Machine-learning estimates, not calculations

zincblende silicon carbide, pair made of an O-on-C substitution and a Cl interstitial defect | ML-estimated HSE06 | E_bind (EF at midgap, positive = bound) 1.06 eV